Surrogate-model predictions

1. bixbyite indium oxide, Ti interstitial migration, doubly positive: ML-estimated DFT (r2SCAN) migration barrier 1.6 eV
2. rock-salt zirconium nitride, vacancy-assisted diffusion of substitutional Ag on Zr sites: estimated DFT (r2SCAN) migration barrier 3.38 eV
3. rutile germanium dioxide, S interstitial migration, doubly positive: ML-predicted hybrid DFT (HSE06) migration barrier 1.64 eV
4. 3C-silicon carbide, vacancy-assisted diffusion of substitutional Cu on C sites, singly positive: estimated DFT (r2SCAN) migration barrier 4.76 eV
5. Ga2O3 (C2/m), Au migration by the interstitial mechanism, β-phase, charge -1: ML-estimated DFT (r2SCAN) migration barrier 0.84 eV
6. anatase titanium dioxide, Ni interstitial migration, triply positive: ML-DFT (r2SCAN) migration barrier 0.81 eV
7. HfO2 (Pca21), Se migration by the vacancy mechanism, polar orthorhombic, on O's site, paired with a vacancy of O, charge 0: ML-estimated hybrid DFT (HSE06) migration barrier 3.1 eV
8. bulk 2H-molybdenum disulfide, Ca interstitial migration, doubly positive: surrogate hybrid DFT (HSE06) migration barrier 1.33 eV
9. fcc nickel, vacancy-assisted diffusion of substitutional Ca on Ni sites: ML-predicted DFT (r2SCAN) migration barrier 1.58 eV
10. zinc-blende ZnSe, Mn interstitial migration, net charge 0: ML-estimated DFT (r2SCAN) migration barrier 0.45 eV
11. zircon-type hafnium silicate, vanadium interstitial migration, singly positive: ML-estimated DFT (r2SCAN) migration barrier 0.79 eV
12. bixbyite yttrium oxide, vacancy-assisted diffusion of substitutional S on O sites, doubly positive: surrogate DFT (r2SCAN) migration barrier 1.73 eV
13. TaC (Fm-3m), Zr migration by the vacancy mechanism, rock-salt, on C's site, paired with a vacancy of C: ML-estimated DFT (r2SCAN) migration barrier 4.5 eV
14. zinc-blende gallium arsenide, C interstitial migration, doubly positive: estimated hybrid DFT (HSE06) migration barrier 1.06 eV
15. tetragonal zirconia, vacancy-assisted diffusion of substitutional Cd on Zr sites, net charge -6: surrogate hybrid DFT (HSE06) migration barrier 2.69 eV
16. Sc2O3 (Ia-3), Sn migration by the interstitial mechanism, bixbyite, charge 0: ML-DFT (r2SCAN) migration barrier 1.27 eV